Surrogate-model predictions for known or invented materials (not calculations).

a-Al0.57Zr0.27Ti0.16Ox by ML-r2SCAN with HSE06's shift (remark: a learned potential made the glass; this method failed a lab check) => estimated Tauc bandgap Eg 4.41 eV
amorphous As10Ge7Si9Te74 by an ML model of a learned potential => density 5.17 g cm⁻³